Machine-learning estimates, not calculations

Calculations on palladium (100) on SrCuAs (0001) with ML-predicted r2SCAN+rVV10 (remark: this method failed a lab check: work of separation) yield a separation work of 1.4 J m-2.

With ML-predicted r2SCAN+rVV10, we obtain for iron rhodium (110) on ε-GaSe (0001) (remark: this method failed a lab check: work of separation) a separation work of 0.6 J m-2.

With ML-predicted r2SCAN+rVV10, we obtain for P4/mmm Ba2Nb5O9(001) on P-6m2 MoP(0001) a separation work of 2.4 J m-2.

Calculations on Nb3Al2C (100) on GST124 (0001) with ML-predicted r2SCAN+rVV10 (remark: this method failed a lab check: work of separation) yield a separation work of 1.8 J m-2.

With ML-predicted r2SCAN+rVV10, we obtain for P6/mmm TaB2(10-11) on Fm-3m MgO(100) (remark: this method failed a lab check: work of separation) a separation work of 0.8 J m-2.

Calculations on Fddd TiSi2(111) on P-3m1 Sm2O2Se(01-11) with ML-predicted r2SCAN+rVV10 (remark: this method failed a lab check: work of separation) yield a separation work of 1 J m-2.

With ML-predicted r2SCAN+rVV10, we obtain for yttrium monosilicide (001) on hexagonal molybdenum disulfide (0001) (remark: this method failed a lab check: work of separation) a separation work of 0.9 J m-2.

With ML-predicted r2SCAN+rVV10, we obtain for strontium titanate (100) on thorium tetrachloride (001) a separation work of 0.9 J m-2.

Calculations on silver subfluoride (01-11) on ruthenium dioxide (110) with ML-predicted r2SCAN+rVV10 yield a separation work of 1.8 J m-2.

With ML-predicted r2SCAN+rVV10, we obtain for holmium monotelluride (100) on palladium monotelluride (10-10) a separation work of 1.1 J m-2.

Calculations on I4/mcm Hf2Ge(101) on Fd-3m C(111) with ML-predicted r2SCAN+rVV10 (remark: this method failed a lab check: work of separation) yield a separation work of 5.1 J m-2.

With ML-predicted r2SCAN+rVV10, we obtain for palladium silicide (0001) on hafnium (10-11) a separation work of 4.1 J m-2.

Calculations on Zr2Se (010) on Sc3InN (110) with ML-predicted r2SCAN+rVV10 yield a separation work of 1.9 J m-2.

With ML-predicted r2SCAN+rVV10, we obtain for LaMg (111) on boron (10-11) (remark: this method failed a lab check: work of separation) a separation work of 3.2 J m-2.

Calculations on tungsten diphosphide (111) on tantalum nitride (10-10) (P-6m2) with ML-predicted r2SCAN+rVV10 yield a separation work of 1.9 J m-2.

Calculations on Ni(111) on IrO2(100) (rutile structure) with ML-predicted r2SCAN+rVV10 (remark: this method has passed no lab check, and failed one on pairs that react) yield an ideal work of separation (W_sep) of 3.1 J m-2.